Approximate values: calculated results with some random noise added.

If you need the E_mig for 3D diffusion for diffusion of the Ca_In-V_In complex in In2 O3 (Ia-3, bixbyite, -4 charge state) (remark: The guest and the vacancy have formal charges of one sign, so they may repel, and be kept together only by the definition), approximate DFT (r2SCAN) gives 2.1 eV.
The predicted migration energy for two-dimensional diffusion in the (0 0 1) plane for interstitial calcium diffusion in Be1 O1 (P6_3mc, wurtzite, +2 charge state) (remark: r2SCAN's barrier changed by +0.30 eV from the smaller supercell to the larger, so it may not be converged in the cell's size), using approximate hybrid DFT (HSE06), is 2.1 eV.
In the case of Sb migration by the interstitial mechanism in WS2 (P63/mmc, bulk 2H, charge 0, unpaired electrons: 1) (remark: r2SCAN's barrier changed by -0.34 eV from the smaller supercell to the larger, so it may not be converged in the cell's size), the migration energy for two-dimensional diffusion in the (0 0 1) plane from approximate hybrid DFT (HSE06) is about 0.6 eV.
The E_mig for 3D diffusion obtained with approximate hybrid DFT (HSE06) for interstitial silicon diffusion in O3 Y2 (Ia-3, bixbyite, neutral) is 0.7 eV.
The entry for diffusion of the Nb_Ag-V_Ag complex in Ag records the approximate DFT (r2SCAN) E_mig for 3D diffusion as 0.73 eV.
The migration energy along [0 0 1] that approximate hybrid DFT (HSE06) assigns to Au migration by the interstitial mechanism in Si2N2O (Cmc21, orthorhombic, charge -1) is 0.53 eV.
